Estimates for ideal, clean interfaces

film of Pt2Si(101) on Ni2B(110) by estimated r2SCAN+rVV10 -> separation work 4.2 J/m^2
film of FeAl6(100) on CrO2(100) by estimated r2SCAN+rVV10 -> separation work 2.4 J/m^2
film of hexagonal YSi2(10-11) on Au(100) by estimated r2SCAN+rVV10 -> separation work 2.2 J/m^2
film of Mo2N(101) on Ag(110) by estimated r2SCAN+rVV10 -> separation work 2.8 J/m^2